Calculated results with some random noise added

According to approximate HSE06, Al at a Ga site next to B at a Ga site in wurtzite GaN has a binding energy associated with Al_Ga(0) + B_Ga(0) → Al_Ga–B_Ga(0) of 0.06 eV.